Surrogate-model predictions

1. Sc2O3 (Ia-3), vacancy-assisted Ca on Sc sites (with V_Sc) [-4], bixbyite: ML-estimated r2SCAN activation energy for migration 2.59 eV
2. C54 TiSi2, F in interstitial configuration: ML-estimated r2SCAN migration barrier 0.74 eV
3. polar orthorhombic HfO2, -1 state of the P_O–V_O complex: ML-HSE06 hopping barrier for long-range diffusion 3.03 eV
4. 3C-SiC, Mg_Si–V_Si pair in charge state -1: ML-estimated r2SCAN kinetic barrier to long-range diffusion 4.39 eV